Estimates from a network trained on simulations for possibly hypothetical materials (not simulated directly):

Bi7Cd3Zn21VLa16 [#25] by ML-r2SCAN → absorptance averaged over the solar spectrum in the opaque limit 43.9 %
AgCu3Se3 [R-3] by ML-r2SCAN → absorptance averaged over the solar spectrum in the opaque limit 54.2 %
Li4Cu2BiSb [P-3m1] by ML-r2SCAN → absorptance averaged over the solar spectrum in the opaque limit 58.6 %
Nb2NiSe5 [Cmcm] by ML-r2SCAN+rVV10 → absorptance averaged over the solar spectrum in the opaque limit 59.8 %
Sn2ZrBa3N2 [#156] by ML-r2SCAN → absorptance averaged over the solar spectrum in the opaque limit 56.0 %
MnTi16Sb7Te18 [#187] by ML-r2SCAN → absorptance averaged over the solar spectrum in the opaque limit 54.3 %
Pd3Sn3InLa3 [#65] by ML-r2SCAN → absorptance averaged over the solar spectrum in the opaque limit 46.8 %
Tc4Th2As3C [#5] by ML-r2SCAN → absorptance averaged over the solar spectrum in the opaque limit 48.9 %